Machine-learning estimates, not calculations

S on O's site next to Ti on Hf's site in HfO2 (space group Pca21) was studied in ML-estimated HSE06 (remark: shallow levels aren't counted), where its ε(4+/2+) − E_v equals 1.67 eV.